Estimated by a model fitted to DFT

KF(100) on a SrN₂O₆(100) substrate by surrogate r2SCAN+rVV10 => W_sep 0.22 J m⁻²
Cu₂ZnSnSe₄(100) on a BaZrO₃(100) substrate by surrogate r2SCAN+rVV10 => W_sep 0.43 J m⁻²
LaRu₂(110) on a PdCoO₂(0001) substrate by surrogate r2SCAN+rVV10 => W_sep 4.51 J m⁻²
CdTe(110) on an AgScO₂(011̄2) substrate by surrogate r2SCAN+rVV10 => W_sep 0.64 J m⁻²
NdPt₂(100) on a SnSe₂(0001) substrate by surrogate r2SCAN+rVV10 (remark: this method failed a lab check: work of separation) => W_sep 1.97 J m⁻²
ZrSi₂(021) on a Tl(101̄0) substrate by surrogate r2SCAN+rVV10 => W_sep 1.1 J m⁻²
Cu(100) on a SrTiO₃(110) substrate by surrogate r2SCAN+rVV10 (remark: this method failed a lab check: work of separation) => W_sep 1.06 J m⁻²
ScS(100) on a FeNi₃(100) substrate by surrogate r2SCAN+rVV10 => W_sep 2.5 J m⁻²
YH₂(111) on a Rb₂PbCl₆(111) substrate by surrogate r2SCAN+rVV10 (remark: this method failed a lab check: work of separation) => W_sep 2.46 J m⁻²
ZrRh₃(111) on a Ta₂Ni(110) substrate by surrogate r2SCAN+rVV10 => W_sep 5.53 J m⁻²
P-3m1 TiTe2(0001) on P63/mmc WS2(0001) by surrogate r2SCAN+rVV10 (remark: this method failed a lab check: work of separation) => W_sep 0.27 J m⁻²
Ca₄P₂O(001) on a LiC(101) substrate by surrogate r2SCAN+rVV10 => W_sep 0.65 J m⁻²